Machine-learning estimates, not calculations

We ran estimated HSE on the cobalt-tantalum pair (Co_{i}–Ta_{Hf}) in polar orthorhombic hafnium oxide (Pca21) and found that its association energy for Ta_{Hf}^1+ + Co_{i}^0 → (Ta_{Hf}–Co_{i})^1+ (positive means attraction) is 0.32 eV. When the iron-arsenic pair (Fe_{i}–As_{N}) in wurtzite gallium nitride is calculated with ML-estimated HSE, the association energy for As_{N}^0 + Fe_{i}^2+ → (As_{N}–Fe_{i})^2+ (positive means attraction) is 0.5 eV. We ran surrogate HSE on In on Cu's site next to interstitial C in Cu2O (Pn-3m) and found that its association energy for In_{Cu}^0 + C_{i}^0 → (In_{Cu}–C_{i})^0 (positive means attraction) is 0.76 eV. We ran ML-HSE on the nitrogen-chlorine pair (N_{i}–Cl_{i}) in α-quartz germanium dioxide (P3121) and found that its association energy for Cl_{i}^1+ + N_{i}^0 → (Cl_{i}–N_{i})^1+ (positive means attraction) is 1.38 eV. We ran ML-predicted HSE on the nitrogen-aluminum pair (NO–AlGa) in β-gallium oxide (C2/m) and found that its association energy for Fermi energy at the conduction band edge (positive means attraction) is -0.24 eV. We ran ML-predicted HSE on the hydrogen-fluorine pair (H_{i}–F_{i}) in diamond cubic silicon and found that its association energy for F_{i}^1+ + H_{i}^1- → (F_{i}–H_{i})^0 (positive means attraction) is 1.57 eV. When the lutetium-arsenic pair (LuAl–AsO) in alpha-alumina is calculated with ML-predicted HSE, the association energy for As_{O}^5+ + Lu_{Al}^0 → (As_{O}–Lu_{Al})^5+ (positive means attraction) is 0.99 eV. We ran surrogate HSE on the yttrium-silicon pair (YIn–SiGa) in InGaZnO4 (IGZO) (P2/m) (ordered mixed crystal) and found that its association energy for Si_{Ga}^1+ + Y_{In}^0 → (Si_{Ga}–Y_{In})^1+ (positive means attraction) is 0.11 eV. When the chlorine-boron pair (Cl_{i}–B_{C}) in C (carbon) (Fd-3m) is calculated with ML-predicted HSE, the association energy for B_{C}^1- + Cl_{i}^0 → (B_{C}–Cl_{i})^1- (positive means attraction) is 0.6 eV. We ran ML-estimated HSE on Al on Si's site next to Au on C's site in 3C-SiC (F-43m) and found that its association energy for neutral pair from neutral constituents (positive means attraction) is 1.91 eV. We ran ML-estimated HSE on the manganese-sodium pair (Mn_{i}–Na_{Zn}) in zincite (zinc oxide) and found that its association energy for Na_{Zn}^1- + Mn_{i}^4+ → (Na_{Zn}–Mn_{i})^3+ (positive means attraction) is 2.5 eV. When C on N's site next to Zn on B's site in cubic BN is calculated with ML-predicted HSE, the association energy for C_{N}^1+ + Zn_{B}^0 → (C_{N}–Zn_{B})^1+ (positive means attraction) is 1.21 eV.